trigonal BaSrMg2As2 in P-3m1 by ML-r2SCAN+rVV10 => volume per atom 28.4 A^3/atom
GdIr2 in Fd-3m by ML-r2SCAN => charge-current spin polarization Pj -1 %
orthorhombic BaCuYTeSe2 in Cmcm by ML-r2SCAN+rVV10 and r2SCAN => average LO phonon energy 21.5 meV
tetragonal Mn4FeNi in P4/mmm by ML-r2SCAN => width of the hyperbolic region 0.000 eV
orthorhombic BaAl2SiN4 in Pmn21 by ML-HSE06 => predicted direct gap Eg^dir 3.87 eV
C18H8F16Br2O4 in P212121 by ML-r2SCAN with spin–orbit coupling => spin-orbit-induced spin splitting in the conduction band 0.0 meV
Si/Ge0.96875Sn0.03125 on GaAs(001) by ML-HSE06 with spin–orbit coupling => predicted bandgap of Ge0.96875Sn0.03125 0.571 eV
hexagonal SrZn(BO3)F in P-6 by ML-r2SCAN => maximum shear piezoelectric coefficient d 12.6 pC/N
Dy2Rh3AuHg2 in Cmmm by ML-r2SCAN+rVV10 => volume per atom 18.5 A^3/atom
monoclinic Ti4Al3Si5Pd in P21 by ML-r2SCAN => ⟨ε2^inter⟩ (800–2500 nm) 36.5
orthorhombic ZrNb14Mo6W2 in Cmcm by ML-r2SCAN => energy of the lowest non-ferromagnetic order relative to the ferromagnetic state -3 meV per magnetic atom
monoclinic Pr4Sb3Se in P2/c by ML-r2SCAN => total DOS at the Fermi energy 0.266 per eV per atom
Ti2AlC(0001) (P63/mmc) on top of AlGaN2(100) (Pmc21) [wurtzite (11-20)] by ML-r2SCAN+rVV10 => shortest interatomic distance across the interface 2.06 Å
C(0001) (P63/mmc) on top of LiNbO2(0001) (P63/mmc) by ML-r2SCAN+rVV10 => interface dipole potential 2.52 eV
Si1−xGex (x = 0.0625)/Si0.6875Ge0.28125Sn0.03125 heterostructure, strained to Si0.75Ge0.25 (110) by ML-HSE06 with spin–orbit coupling => predicted bandgap of Si0.6875Ge0.28125Sn0.03125 0.85 eV
trigonal Cs3SrCa2H9 in P-3m1 by ML-r2SCAN shifted to the HSE06 gap => ideal solar cell efficiency for a 0.5 μm thick absorber with direct absorption only 0.0 %